Predictions of a model fitted to DFT for known or invented materials (not simulated directly)

We ran ML-r²SCAN on rhombohedral CaFeAl4Ge2 [R-3m] and found that its formation energy per atom including spin-orbit coupling is -0.29 eV atom⁻¹.
When cubic Rb2TiPuO6 [Fm-3m] is calculated with ML-r²SCAN, the energy separation to the next valence band of the same spin is 0.293 eV.
We ran ML-r²SCAN on tetragonal Na2CaH4 [I4/mmm] and found that its dimensionless Fröhlich hole–phonon coupling constant is 4.4.
When triclinic ZrSc9Ag3Ge3Te8S15 [P-1] is calculated with ML-HSE, the estimated smallest direct gap is 1.35 eV.